Surrogate-model predictions

Within ML-predicted r2SCAN, Si migration by the interstitial mechanism in ZnTe [F-43m] (zinc-blende, charge +4) is found to have a migration barrier of 1.52 eV.

Within ML-r2SCAN, As_i diffusion in In2O3 [Ia-3] (bixbyite, q = -1) is found to have a migration barrier of 1.55 eV.

Within ML-estimated HSE06, a pair made of P at the N position and Ti at the Si position in beta-Si3N4 [P63/m] (remark: shallow levels aren't counted) is found to have a (+2/+3) triple donor level below the conduction band of 5.21 eV.

Within ML-estimated r2SCAN, C_i diffusion in Al2O3 [R-3c] (corundum, q = +2) is found to have a migration barrier of 2.44 eV.

Li on Ge's site next to interstitial Li in α-quartz GeO2 [P3121] was studied in surrogate HSE06 (remark: shallow levels aren't counted), where its (0/+1) donor level above the valence band equals 0.97 eV.

Within surrogate HSE06, interstitial H next to interstitial Ni in monoclinic HfO2 [P21/c] is found to have an E_b for (H_i-Ni_i)^{••} from H_i^{•} + Ni_i^{•} (energy cost of separating the pair) of -0.12 eV.

Se on Si's site next to interstitial N in 4H-SiC [P63mc] was studied in ML-estimated HSE06 (remark: shallow levels aren't counted), where its (-1/0) acceptor level above the valence band equals 2.53 eV.

A pair made of C at the Ga position and W at the Ga position in wurtzite GaN was studied in ML-predicted HSE06, where its E_b for neutral pair from neutral constituents (energy cost of separating the pair) equals 1.04 eV.

N on O's site next to P on Sn's site in alpha-SnO [P4/nmm] was studied in ML-predicted HSE06 (remark: shallow levels aren't counted), where its (0/+2) transition level above the valence band equals 0.09 eV.

Within surrogate HSE06, In on C's site next to interstitial Na in C [Fd-3m] is found to have an E_b for E_F at the VBM (energy cost of separating the pair) of 0.56 eV.

Within ML-predicted HSE06, a pair made of Li at the Ga position and interstitial F in beta-Ga2O3 (remark: shallow levels aren't counted) is found to have a (-2/-1) double acceptor level above the valence band of 2.19 eV.

A pair made of a Si vacancy defect and interstitial N in alpha-quartz SiO2 was studied in ML-estimated HSE06, where its E_b for (v_Si-N_i)′′′′′ from v_Si′′′′ + N_i′ (energy cost of separating the pair) equals -1.51 eV.

A pair made of Si at the B position and Y at the B position in h-BN was studied in surrogate HSE06 (remark: shallow levels aren't counted), where its (0/+1) donor level above the valence band equals 3.3 eV.

Within surrogate HSE06, a pair made of Si at the Ca position and Zn at the Ca position in fluorite CaF2 is found to have an E_b for (Si_Ca-Zn_Ca)^{••} from Si_Ca^{••} + Zn_Ca^{×} (energy cost of separating the pair) of 0.64 eV.

Within estimated HSE06, a pair made of interstitial Cr and interstitial Cu in diamond cubic Si [Fd-3m] is found to have an E_b for neutral pair from neutral constituents (energy cost of separating the pair) of 0.66 eV.

A pair made of La at the Zr position and a Hf vacancy defect in HfZrO4 [Pc] (an ordered alloy) was studied in estimated HSE06, where its E_b for neutral pair from neutral constituents (energy cost of separating the pair) equals 1.36 eV.